Estimates for ideal, clean interfaces

{"formula": "cubic Nb3Sn (110)/hexagonal TiB2 (0001)", "xc": "surrogate r2SCAN+rVV10", "W_sep [J/m^2]": 6.45}
{"formula": "tetragonal V3B2 (100)/tetragonal AgGaS2 (101)", "xc": "surrogate r2SCAN+rVV10", "remark": "this method failed a lab check: work of separation", "W_sep [J/m^2]": 3.04}
{"formula": "monoclinic LaTaO4 (001)/cubic BaF2 (111)", "xc": "surrogate r2SCAN+rVV10", "W_sep [J/m^2]": 0.9}
{"formula": "rhombohedral Ca2AsI (10-14)/cubic GeTe (100)", "xc": "surrogate r2SCAN+rVV10", "W_sep [J/m^2]": 0.57}
{"formula": "monoclinic CoGe (001)/cubic KMnF3 (100)", "xc": "surrogate r2SCAN+rVV10", "remark": "this method failed a lab check: work of separation", "W_sep [J/m^2]": 1.29}
{"formula": "β-Mo2N (100)/hexagonal NdGa2 (10-11)", "xc": "surrogate r2SCAN+rVV10", "W_sep [J/m^2]": 2.61}
{"formula": "β-Mo2N (001)/pyrite-type RuSe2 (100)", "xc": "surrogate r2SCAN+rVV10", "remark": "this method failed a lab check: work of separation", "W_sep [J/m^2]": 2.21}
{"formula": "Ce (111) deposited on rhombohedral perovskite-type LaAlO3 (10−14)", "xc": "surrogate r2SCAN+rVV10", "remark": "this method failed a lab check: a work of adhesion's change between two substrates", "W_sep [J/m^2]": 1.94}